Estimates, from a fitted model

Columns: ML-estimated refractive index; ML-estimated α_L [10⁻⁶ K⁻¹]
Ca₂GdBr₅O₁₃ | 1.80 25.6
ZnCrO₃F₂ | 1.87 14.1
Ce₆S₄FN₃ | 2.59 11.7
CdAg₈S₅ | 2.84 17.1
Mn₀.₀₂₁Ca₀.₃₂₉Sr₀.₃₃Ba₀.₃₂F₂ | 1.44 19.6
SrHg2I6 | 2.28 28.3
K2CdCl4 | 1.59 29.4
Sr₁₂Be₁₇O₂₉ | 1.73 10.0
Rb₃ZnBr₅ | 1.64 37.1
K₁.₉₄Na₀.₀₆Mg₂S₃O₁₂ | 1.53 20.1
Cs₂Zn₆S₇ | 2.13 16.8
Be₂GeS₄ | 2.33 8.5
BaGe₂C₂O₈ (C2/c) | 1.66 12.2
Ce2Mn2O7 | 2.66 9.8
Ba₃NiSi₂O₈ | 1.80 11.6
(NH₄)₂ZrF₆ | 1.47 24.9
KFeAs2O7 (P21/c) | 1.80 11.4
GeO₄Sr₂ | 1.78 11.3
KPS₂F₂ | 1.66 32.0
H₂Mg₂B₁₂O₂₁ | 1.62 7.6
BaCl₁₂Sb₂ | 1.75 30.8
NaFeGe₃O₈ | 1.81 8.5
Nd₂OsO₅ | 2.57 8.3
BrF | 1.87 45.7
B0.1Cr0.9Cl3 | 1.96 22.5
TaLi₃Se₀.₄Te₃.₆ | 2.43 22.6
K2Rb12MnS2O14 | 1.60 27.4
K2Sr2S3O12 | 1.56 23.7
ScS₃O₄F₁₃ | 1.35 28.1
IrBr2O | 3.02 21.8
SrBr2(H2O)2 | 1.71 27.5
ZnZrF₆ | 1.43 21.5